- RuZr2O6 in Pbcn, orthorhombic, (110) face: ML-r2SCAN+rVV10 ionization potential 5.13 eV
- CuAsSe2 in P3m1, (0001) surface: ML-r2SCAN+rVV10 ionization potential 4.79 eV
- WAg2Se4 in I-42m, tetragonal, (001) face: ML-r2SCAN+rVV10 ionization potential 5.51 eV
- Sr2Si3O8 in C2/m, monoclinic, (310) face: ML-r2SCAN ionization potential 5.93 eV
- NiCrO4 (nickel chromate) in C2/m, monoclinic, (100) face: ML-r2SCAN+U ionization potential 8.17 eV
- As2S3 (arsenic(III) sulfide) in Pnma, orthorhombic, (100) face: ML-r2SCAN+rVV10 ionization potential 5.64 eV
- Fr6BaTe2H4S4 in Pmc21, (011) surface: ML-r2SCAN+rVV10 ionization potential 3.51 eV
- Sc2S3 in R-3m, (0001) surface: ML-r2SCAN+rVV10 ionization potential 7.32 eV